Surrogate-model predictions

{"formula": "rutile iridium oxide (101)/fcc platinum (100) stack", "xc": "ML-predicted r²SCAN+rVV10", "work of separation [J/m²]": 2.74}
{"formula": "rhombohedral Bi4Se3 (0001)/oP10-CrB4 (001) stack", "xc": "ML-predicted r²SCAN+rVV10", "work of separation [J/m²]": 1.13}
{"formula": "I-4 Zr3Te(100) on Pnma Sb2S3(100)", "xc": "ML-predicted r²SCAN+rVV10", "remark": "this method failed a lab check: work of separation", "work of separation [J/m²]": 2.63}
{"formula": "rhombohedral RbTbSe2 (10-14)/cubic silicon (100) stack", "xc": "ML-predicted r²SCAN+rVV10", "work of separation [J/m²]": 0.87}
{"formula": "hexagonal Ti2InN (0001)/monoclinic Lu2WO6 (101) stack", "xc": "ML-predicted r²SCAN+rVV10", "remark": "this method failed a lab check: work of separation", "work of separation [J/m²]": 3.35}
{"formula": "rhombohedral HgIn (01-12)/orthorhombic platinum silicide (100) stack", "xc": "ML-predicted r²SCAN+rVV10", "work of separation [J/m²]": 1.94}
{"formula": "Fm-3m LaS(100) on C2/m TiO(20-1)", "xc": "ML-predicted r²SCAN+rVV10", "work of separation [J/m²]": 1.1}
{"formula": "tin selenide (100) [Pnma]/rock-salt lithium fluoride (100) stack", "xc": "ML-predicted r²SCAN+rVV10", "work of separation [J/m²]": 0.28}